Surrogate-model predictions

We ran surrogate HSE06 on Ga on the Zn sublattice with the Co_i defect as its nearest neighbour in B4 ZnO and found that its binding energy (positive if they attract) (Ga_Zn(+1) + Co_i(+2) → Ga_Zn–Co_i(+3)) is -1.17 eV. We ran surrogate HSE06 on the P_B-Sc_B pair in h-BN in P63/mmc and found that its binding energy for P_B(0) + Sc_B(0) → P_B–Sc_B(0) is 0.87 eV. We ran surrogate HSE06 on substitutional magnesium on the zirconium sublattice next to a lithium interstitial in baddeleyite (ZrO2) and found that its association energy for Mg_Zr(0) + Li_i(+1) → Mg_Zr–Li_i(+1) is 0.53 eV. We ran ML-predicted HSE06 on interstitial O adjacent to the In_La substitutional defect in hexagonal La2O3 in P-3m1 and found that its binding energy (positive if they attract) (In_La(0) + O_i(-2) → In_La–O_i(-2)) is 0.53 eV. We ran ML-HSE06 on Re on Al's site next to interstitial vanadium (V, which isn't a vacancy) in wurtzite AlN in P63mc and found that its binding energy (positive if they attract) (Fermi level at the valence band's top) is -3.17 eV. We ran ML-HSE06 on a K_Hf substitution beside Cu on the Hf site in monoclinic HfO2 and found that its binding energy (positive if they attract) (Cu_Hf(-2) + K_Hf(-3) → Cu_Hf–K_Hf(-5)) is -0.27 eV. When the Ga_Zn-Ge_Zn pair in zinc-blende ZnTe is calculated with ML-HSE06, the binding energy (positive if they attract) (Ga_Zn(+1) + Ge_Zn(0) → Ga_Zn–Ge_Zn(+1)) is 0.2 eV. We ran ML-predicted HSE06 on a V_N vacancy next to a Cl_i interstitial in wurtzite GaN and found that its charge-conserving binding energy for v_N(+1) + Cl_i(-1) → v_N–Cl_i(0) is 2.24 eV.